Neural-network predictions for materials that may not exist.

We ran ML-r2SCAN+U on Y2CoF8 in C2/m and found that its compressional wave velocity is 5.63 km/s.